Neural-network predictions:

Q: What does ML-r2SCAN with spin–orbit coupling give for InMgF5 (P-1)?
A: The SOC-induced conduction-band spin splitting is 0.0 meV.